Approximate values from a learned model for real and hypothetical materials (not calculations)

BaV8O20 (P2) was studied in ML-r²SCAN+U, where its hole effective mass mp* equals 18 mₑ.

The (110) facet of GaThCN (P4/mmm) was studied in ML-r2SCAN, where its adsorption energy E_ads of H at the r2SCAN level equals -0.6 eV.